Machine-learning estimates, not calculations

According to estimated r2SCAN+rVV10, tetragonal NbIr(101)/hexagonal SrPd5(10-10) has a work of separation of 4.04 J/m².
According to estimated r2SCAN+rVV10, P6/mmm BaAg5(11-21) on P63mc ZnO(11-20) (remark: this method failed a lab check: work of separation) has a work of separation of 1.27 J/m².
At the estimated r2SCAN+rVV10 level, cubic ThSe(100)/orthorhombic Cu2SnTe3(010) shows a work of separation of 1 J/m².
At the estimated r2SCAN+rVV10 level, W(110) (Im-3m)/orthorhombic LaRh(111) shows a work of separation of 3.43 J/m².
At the estimated r2SCAN+rVV10 level, orthorhombic Nb3B4(101)/hexagonal NiAs(10-10) shows a work of separation of 2.82 J/m².
At the estimated r2SCAN+rVV10 level, cubic ScPt3(100)/orthorhombic Pd3Te2(010) shows a work of separation of 2.95 J/m².
According to estimated r2SCAN+rVV10, P63/mmc Os(10-11) on Pnma PtGe(001) has a work of separation of 3.94 J/m².
According to estimated r2SCAN+rVV10, hexagonal Cd(10-10)/cubic YNi2(110) has a work of separation of 2.53 J/m².
According to estimated r2SCAN+rVV10, I41/amd Mo2N(100) on C2/m Ni3Sn4(001) has a work of separation of 2.42 J/m².
According to estimated r2SCAN+rVV10, Fm-3m KBr(100) on C2/m SrBi2O4(100) has a work of separation of 0.23 J/m².
According to estimated r2SCAN+rVV10, P-3m1 Ta2C(0001) on R-3 Y6WO12(11-20) (remark: this method failed a lab check: work of separation) has a work of separation of 1.54 J/m².
At the estimated r2SCAN+rVV10 level, orthorhombic Ti2Se(100)/cubic Mo(110) shows a work of separation of 3.88 J/m².